# Output of a DFT surrogate for possibly hypothetical materials (not first-principles results)

Task: estimate the ML-hybrid DFT (HSE06) result for substitutional Nb on the Hf site in HfRa2O4 in I4/mmm (remark: further charges may be stable).
Answer: E(-/0) - E_VBM 4.39 eV

Task: estimate the ML-r2SCAN+rVV10 with HSE06 band edges result for substitutional Pr on the Ba site in Ba5TeS4 in C2/m (remark: further charges may be stable; 4f levels left out).
Answer: E(-/0) - E_VBM 2.72 eV

Task: estimate the ML-hybrid DFT (HSE06) result for substitutional Mn on the Si site in Au2K2SiS4 in P-1 (remark: further charges may be stable).
Answer: E(-/0) - E_VBM 0.89 eV

Q: What does ML-hybrid DFT (HSE06) give for substitutional Ga on the Si site in ZnCu2SiTeS3 in Cm (remark: further charges may be stable)?
A: The E(-/0) - E_VBM is 0.07 eV.

Q: What does ML-r2SCAN+rVV10 with HSE06 band edges give for substitutional P on the Se site in SnCsSe3 in P-1 (remark: further charges may be stable)?
A: The E(-/0) - E_VBM is 1.41 eV.

Task: estimate the ML-r2SCAN with HSE06 band edges result for substitutional Nb on the Be site in BeAg2GeSe4 in I-4 (remark: further charges may be stable).
Answer: E(-/0) - E_VBM 1.79 eV

Task: estimate the ML-r2SCAN with HSE06 band edges result for an O interstitial in Y2Ba2O5 in C2/m (remark: further charges may be stable).
Answer: E(-/0) - E_VBM 1.86 eV

Q: What does ML-hybrid DFT (HSE06) give for substitutional Mg on the Ti site in TiO2 in C2/m (remark: further charges may be stable)?
A: The E(-/0) - E_VBM is 1.23 eV.